C4H6CdB8O2 (P2_1/c) / ML-r2SCAN+rVV10 shifted to the HSE06 gap / birefringence at 589 nm 0.203
Mo3Al4C2 (Cmmm) / ML-DFT-r2SCAN / magnitude of the spin polarization at the Fermi level 3.2 %